Rough figures, taken from calculations and perturbed at random.

The approximate HSE06 segregation energy E_seg from the GaAs interior for Zn substituting for Al or Ga at the Al0.25Ga0.75As/GaAs(001) interface (1.56×10¹⁴ per cm²) is about 0.05 eV.
Based on approximate r²SCAN, the segregation energy E_seg from the In0.5Ga0.5As interior for Bi replacing As at the interface between In0.5Al0.5As and the In0.5Ga0.5As(001) substrate (1.44×10¹⁴ per cm²) is estimated at about 0.04 eV.
Approximate HSE06 predicts the interface segregation energy E_seg with respect to bulk Ge for B in place of Ge or Si at the interface of Ge on Si(001) (1.69×10¹⁴ per cm²) to be about 0.13 eV.
For selenium occupying Ge or Si lattice sites at the interface of Si0.5Ge0.5 on (111)-oriented silicon (0.65×10¹⁴ per cm²) (remark: the alloy is an ordered stand-in), the approximate r²SCAN segregation energy E_seg from the Si0.5Ge0.5 interior is about -0.02 eV.
Q: What is the approximate r²SCAN segregation energy E_seg from the GaN interior for Sn substituting for Ga or In at the In0.25Ga0.75N/GaN(0001) interface (2.85×10¹⁴ per cm²)? A: -0.26 eV.
According to approximate r²SCAN, the segregation energy E_seg from the In0.25Ga0.75As interior for Bi replacing As at the interface between In0.25Ga0.75As and the GaAs(001) substrate (0.78×10¹⁴ per cm²) equals -0.02 eV.
For tin occupying Ge or Si lattice sites at the interface of Si0.5Ge0.5 on (110)-oriented silicon (0.6×10¹⁴ per cm²) (remark: the alloy is an ordered stand-in), the interface segregation energy E_seg with respect to bulk Si expected from approximate r²SCAN is -0.01 eV.
What does approximate r²SCAN give for the interface segregation energy E_seg with respect to bulk Ge of Na in an interfacial interstitial site of the Ge-on-Si(111) heterostructure (1.95×10¹⁴ per cm²)? about -0.1 eV.
With the approximate HSE06 functional, the segregation energy E_seg from the In0.5Al0.5As interior for the In0.5Al0.5As/InP(001) heterojunction with an interfacial Cl interstitial (1.43×10¹⁴ per cm²) (remark: a nearly equal site gives another shift) works out to 0.2 eV.
The short answer is that the approximate r²SCAN interface segregation energy E_seg with respect to bulk Ge for substitutional Al on Ge or Si sites at the Ge/Si(111) interface (1.95×10¹⁴ per cm²) is about 0.08 eV.
Property: segregation energy E_seg from the Si0.5Ge0.5 interior; system: boron occupying Ge or Si lattice sites at the interface of Si0.5Ge0.5 on (111)-oriented silicon (1.95×10¹⁴ per cm²) (remark: the alloy is an ordered stand-in); approximate HSE06 value: about 0.1 eV.
Entry for Fe substituting for Al or Ga at the AlAs/GaAs(001) interface (1.56×10¹⁴ per cm²): approximate HSE06 segregation energy E_seg from the GaAs interior = about 0.03 eV.
According to approximate HSE06, the segregation energy E_seg from the AlN interior for Te replacing N at the interface between AlN and the GaN(0001) substrate (2.85×10¹⁴ per cm²) equals -1.12 eV.
For interstitial Cl at the Si/Si0.75Ge0.25(001) interface (1.66×10¹⁴ per cm²) (remark: the alloy is an ordered stand-in), the segregation energy E_seg from the Si0.75Ge0.25 interior expected from approximate r²SCAN is about 0.02 eV.
Based on approximate r²SCAN, the segregation energy E_seg from the Al0.25Ga0.75As interior for P replacing As at the interface between Al0.25Ga0.75As and the GaAs(001) substrate (0.78×10¹⁴ per cm²) is estimated at -0.1 eV.
In the case of F in an interfacial interstitial site of the Ge-on-Si(111) heterostructure (1.95×10¹⁴ per cm²) (remark: another sort of site lies lower), the interface segregation energy E_seg with respect to bulk Si from approximate r²SCAN is about 0.0 eV.
For reference, the approximate r²SCAN interface segregation energy E_seg with respect to bulk Si for magnesium occupying Ge or Si lattice sites at the interface of Si0.75Ge0.25 on (110)-oriented silicon (1.19×10¹⁴ per cm²) (remark: another sort of site lies lower; the alloy is an ordered stand-in) is -0.15 eV.
The table lists the approximate r²SCAN segregation energy E_seg from the GaN interior for Se replacing N at the interface between In0.25Ga0.75N and the GaN(0001) substrate (2.85×10¹⁴ per cm²) as about -0.5 eV.
